Estimates, from a fitted model

Table. ML-estimated fundamental band gap [electronvolts].
NaY(TeO3)2 3.9
Na2CdSi2S6 3.3
LuB2O4 7.0
La4Ti(SeO)4 0.51
hafnium iron sulfide Hf0.97Fe0.03S2 2.0
Ca0.6La2.4Te4 1.0
SiNF (R-3m, rhombohedral) 6.5
Cu1.3Ag0.7CdSiSe4 (I-42m, tetragonal) 1.8
SrHgGeS4 3.0
YCoSeO 1.0
aluminum europium oxide Al1.96Eu0.04O3 5.3
In0.09Al0.91As0.3P0.7 2.3
barium ytterbium gallium arsenide Ba2.94Yb0.06GaAs3 0.8
Cs2PdCl6O18 2.9
Mg5Al4Te4Se7 3.0
Li2Cd3Se3.4S0.6O12 4.8